Compound	Symmetry	Case	Functional	E_form [eV]
HfCuYS4	P4_122	V_S⁰ defect, S-rich	ML-DFT-r2SCAN	3.56